Q: What does ML-HSE06 with spin–orbit coupling give for the InxAl1−xAs (x = 0.9375)–magnesium selenide heterointerface on a (001) InP substrate?
A: The estimated bandgap of In0.9375Al0.0625As is 0.48 eV.

Task: estimate the ML-HSE06 with spin–orbit coupling result for Al0.5625Ga0.4375As/In0.1875Al0.8125As0.75Sb0.25 on InP(110).
Answer: estimated bandgap of Al0.5625Ga0.4375As 1.3 eV